Task: estimate the ML-evGW0 result for Al16Si7SnHg8As32 in No. 5.
Answer: predicted band gap 1.81 eV

Task: estimate the ML-DD-RSH-CAM result for O vacancy in Co3MnO8 in P1 (remark: further charges may be stable).
Answer: transition level above valence band (+1/0) 2.01 eV

Task: estimate the ML-HSE06 result for a (001)-oriented surface of AgCaVO4 in No. 62 (from the bulk band edges).
Answer: ionization energy 7.06 eV

Q: What does ML-HSE06 give for Sn incorporated on the Al sublattice (Sn(Al)) in aluminum arsenide (AlAs) in No. 186 (remark: further charges may be stable)?
A: The transition level above valence band (0/-1) is 2.01 eV.

Q: What does ML-HSE06 + spin-orbit coupling give for the interface of In0.3125Ga0.6875As0.6875P0.3125 with Al0.5Ga0.5As0.375P0.625, pseudomorphic on GaAs(001) (remark: this method failed a lab check)?
A: The hole barrier from the first layer into the second is 0.42 eV.

Task: estimate the ML-HSE06 + spin-orbit coupling result for Zn0.9375Cd0.0625S0.1875Se0.8125/Al0.5625Ga0.4375As on GaAs(001) (remark: this method failed a lab check).
Answer: hole barrier from the first layer into the second -0.74 eV

Task: estimate the ML-r2SCAN+rVV10 result for amorphous Si49B24Mg17Al10 oxynitride with 20% N (remark: a learned potential made the glass).
Answer: formation energy -2.48 eV/atom

Task: estimate the ML-r2SCAN+rVV10 with HSE06 band edges result for a P63/mmc V2AlC(10-10)/Pm-3m SrTiO3(100) Schottky contact (remark: this method failed a lab check).
Answer: electron barrier 0.23 eV

Task: estimate the ML-r2SCAN result for BaTeO3 in R3m.
Answer: mean lattice thermal conductivity with one isotope of each element at 300 K by the Boltzmann equation in r2SCAN 1.13 W/(m K)

Task: estimate the ML-r2SCAN result for LuGa3O6 in Pna21.
Answer: hole mass 10.2 m_e

Q: What does ML-r2SCAN+rVV10 with HSE06 band edges give for a Cmcm ZrSi2(021)/P42/nmc ZrO2(001) Schottky contact (remark: this method failed a lab check)?
A: The electron barrier is 1.02 eV.

Task: estimate the ML-r2SCAN result for Fe18Co35Al11 in No. 229.
Answer: plasma energy in r2SCAN 4.84 eV

Q: What does ML-r2SCAN+rVV10 give for Ag2Ge3Te4 in No. 12?
A: The mean electron mass is 0.188 m_e.

Q: What does ML-r2SCAN+rVV10 with HSE06 band edges give for Li(110) on top of rock salt-type LiF(110)?
A: The electron barrier is 3.72 eV.

Task: estimate the ML-r2SCAN result for Cs8ZrTi3Be4S16 in No. 70.
Answer: predicted band gap 2.21 eV

Q: What does ML-r2SCAN+rVV10 give for amorphous Al27.2La8.2Mg5.8O58.8 (remark: a learned potential made the glass)?
A: The density is 3.95 g/cm³.

Task: estimate the ML-r2SCAN+rVV10 result for MgPo in R-3m (temperature: 300).
Answer: mean lattice thermal conductivity with one isotope of each element at 300 K by the Boltzmann equation in r2SCAN 1.43 W/(m K)

Q: What does ML-r2SCAN give for Pa4Ta2Al2Cr2C7 in No. 79?
A: The bulk modulus is 177 GPa.

Task: estimate the ML-r2SCAN result for LaVPt6 in No. 123.
Answer: energy of formation -0.69 eV/atom

Q: What does ML-r2SCAN give for Hf2V3Rh in R-3m?
A: The shear modulus is 76 GPa.

Q: What does ML-HSE06 + spin-orbit coupling give for GaAs/MgS0.875Te0.125 on In0.125Ga0.875As(001) (remark: this method failed a lab check)?
A: The electron barrier from the first layer into the second is 0.59 eV.

Task: estimate the ML-r2SCAN result for CaPbSe2 in No. 123 (remark: without LO-TO splitting).
Answer: top optical phonon 165 cm-1

Q: What does ML-r2SCAN+rVV10 with HSE06 band edges give for the I41/a SrMoO4(001)/P-421m AgYTe2(001) interface?
A: The valence offset (film less substrate) is -4.06 eV.

Q: What does ML-r2SCAN+rVV10 with HSE06 band edges give for F-43m BAs(110) on R-3m Sb2Te2Se(0001)?
A: The valence offset (film less substrate) is -0.38 eV.

Task: estimate the ML-HSE06 + spin-orbit coupling result for the interface of GaP with GaAsP (62.5% P), pseudomorphic on GaAs(001) (remark: this method failed a lab check).
Answer: electron barrier from the first layer into the second 0.20 eV

Task: estimate the ML-r2SCAN+rVV10 result for amorphous Ti13.7Zr11Hf8.7O66.7 (remark: a learned potential made the glass).
Answer: Young's modulus 135 GPa

Q: What does ML-r2SCAN+U give for the barium–cobalt anti-site defect pair in BaCo(PO4)2 in No. 12 (charge: 0)?
A: The energy to exchange two nearby atoms is 6.37 eV.

Q: What does ML-r2SCAN give for Ni with Ca in solid solution (900 K)?
A: The free energy of segregation to grain boundaries is -1.58 eV.

Task: estimate the ML-r2SCAN result for a neutral Cu vacancy in Fe5Cu in Cmmm (Cu-rich).
Answer: defect formation energy 1.61 eV

Q: What does ML-r2SCAN give for polonium dioxide (PoO2) in No. 46?
A: The static permittivity is 37.6.

Task: estimate the ML model of a dielectric-dependent hybrid + spin-orbit coupling result for the interface of KTaO3 with Sr0.5Pb0.5Sn0.75Ge0.25O3, pseudomorphic on SrTiO3(001) (remark: this method failed a lab check).
Answer: electron barrier from the first layer into the second 0.02 eV

Task: estimate the ML-r2SCAN with HSE06 band edges result for Pt incorporated on the Cu sublattice (Pt(Cu)) in Cu2CdGeSe2S2 in No. 42 (in the growth regime where the defect forms most readily) (remark: further charges may be stable).
Answer: formation energy with Fermi level in mid gap 2.17 eV